a Nb3Sn(111)/CaZn2P2(0001) stack was studied in ML-r2SCAN+rVV10 (remark: this method failed a lab check), where its work of separation equals 2.72 J m⁻².